# Output of a DFT surrogate (not first-principles results)

ML-DD-RSH-CAM with spin-orbit coupling run on Cu2 Ge1 Ni1 S4 (space group I-42m, #121) finished: estimated bandgap = 1.40 eV
ML-r²SCAN, quasi-harmonic to first order run on Au3MgRu2 (space group P4/mmm) finished: r²SCAN orientation-averaged coefficient of linear thermal expansion at 300 K = 13.6 ppm/K
ML-r²SCAN+rVV10 run on (111) Br14 Ce7 Lu7 Tb6 surface (space group Pm-3, #200) finished: vacuum work function = 3.14 eV
ML-r²SCAN with hybrid band edges run on amorphous Ho0.7Ti0.3O1.2N0.3 on 4H-SiC (remark: a learned potential made the glass; this method failed a lab check; 4f levels left out) finished: conduction-edge offset (barrier for electrons) = -0.20 eV
ML-r²SCAN+rVV10 run on (10-14) lanthanum aluminate surface (space group R-3c, #167) finished: specific surface energy = 1.75 J m⁻²
ML-DFT-r2SCAN run on a-ZrO2/CoSi3 interface (remark: a learned potential made the glass; this method failed a lab check) finished: effective workfunction Φ_eff = 3.92 eV
ML-DFT-PBEsol run on (001) C2 In3 P6 V2 Zn1 surface (space group Amm2, #38) finished: specific surface energy = 0.46 J m⁻²
ML-r²SCAN+rVV10 with HSE06 band edges run on CdInAsS (space group R3m), Cd on In's site, in the growth that favours it most (remark: further charges may be stable) finished: E_form (E_F at midgap) = 0.53 eV